Estimates, from a fitted model

ML-estimated electrical resistivity [μΩ cm]:
Hf1.92Ta0.08InC: 23.5
Dy5Mn2B6: 113
RhS (rhodium monosulfide): 105
Lu(Sb3Fe)4: 176
W2Ge: 114
YFeAs: 356
Cu2PTi2: 81
LaBiTe: 76